Machine-learning estimates, not calculations

orthorhombic ruthenium diphosphide (010)/orthorhombic potassium aurate (001) / ML-r²SCAN+rVV10 / separation work: 0.33 J/m2
Pm-3m Fe4N(110) on Pnma GdGaO3(100) / ML-r²SCAN+rVV10 (remark: this method failed a lab check: work of separation) / separation work: 2.31 J/m2
A15 trichromium silicide (111)/hexagonal Ti2AlC(0001) / ML-r²SCAN+rVV10 / separation work: 5.1 J/m2
Pnma CaZrO3(100) on Pnma SrSnO3(001) / ML-r²SCAN+rVV10 / separation work: 3.07 J/m2
rhombohedral HgIn(11-20)/AlB2-type ytterbium disilicide (11-21) / ML-r²SCAN+rVV10 / separation work: 1.35 J/m2
cubic trivanadium silicide (110)/cubic sodium sulfide (110) / ML-r²SCAN+rVV10 (remark: this method failed a lab check: work of separation) / separation work: 1.54 J/m2
Cmcm CsCuO(100) on Pnma LaYO3(001) / ML-r²SCAN+rVV10 / separation work: 0.78 J/m2
bcc vanadium(100)/hexagonal titanium diboride (0001) / ML-r²SCAN+rVV10 / separation work: 6.89 J/m2
R-3m BaGeF6(01-12) on P2/c MgWO4(110) / ML-r²SCAN+rVV10 / separation work: 1.03 J/m2
Fm-3m Pb(111) on Pnma ZrPtGe(101) / ML-r²SCAN+rVV10 / separation work: 1.78 J/m2
hexagonal copper(II) sulfide (0001)/cubic ScPt(110) / ML-r²SCAN+rVV10 / separation work: 2.29 J/m2
Immm LiC(101) on Pna21 ZnGeN2(100) / ML-r²SCAN+rVV10 / separation work: 1.06 J/m2